a-ZrO2–largely disordered LaRh interface by ML-DFT (r2SCAN) (remark: a learned potential made the glass; this method failed a lab check) -> effective work function 3.52 eV
CdZnTe2 (110)/RhGa interface by ML-DFT (r2SCAN) -> interface energy 0.99 J/m²
a-BOxNy (O:N = 80:20) by ML-r²SCAN+rVV10 (remark: a learned potential made the glass) -> formation energy -2.18 eV/atom
a-Y0.6Ta0.4O1.9 by ML-r²SCAN with HSE06's shift (remark: a learned potential made the glass; this method failed a lab check) -> estimated Tauc gap 5.05 eV